Surrogate-model predictions for possibly hypothetical materials (not calculations).

[ML-r2SCAN] Lu2Pd2O7 [Fd-3m]: estimated minimum vertical gap between the valence and conduction bands = 1.74 eV
[ML-r2SCAN] Li3Hf4Zr12Nb9N5 [Cmcm]: RMS Fermi velocity = 2.68 ×10⁵ m/s
[ML-r2SCAN] Y6Hf23 [Fm-3m]: mean sound velocity vm = 2.37 km s⁻¹
[ML-r2SCAN+rVV10] tetragonal NaMgAs (001)/cubic BeSe (110) interface: shortest distance across the interface = 3.00 Å
[ML-r2SCAN] K3Ag4F12 [Im-3]: D(EF) = 0.261 per eV per atom
[ML-r2SCAN with HSE06 band edges] NiSb on CdZnTe2(001) (remark: this method failed a lab check): ΦBp = 0.61 eV
[ML-r2SCAN+rVV10 shifted to the HSE06 gap] SrNa2(CO3)2 [P-3]: refractive index at 589 nm for light polarized along c = 1.47
[ML-r2SCAN] BaIr2Ga2 [I4/mmm]: ε″ (interband, 1.5 eV) = 22.8
[ML-r2SCAN] In4Ni25 [P6/mmm]: maximum local magnetic moment = 0.78 μ_B
[ML-r2SCAN] LaAg [Pm-3m]: phonon free energy Fph(200 K) = -36.8 meV per atom
[ML-r2SCAN shifted to the HSE06 gap] SrAl4O7 [Cmc2_1]: direct absorption edge (α = 1 μm⁻¹) = 6.43 eV
[ML-r2SCAN+U] Hf4FeP2O13 [Cc]: TD derived from the average phonon frequency = 806 K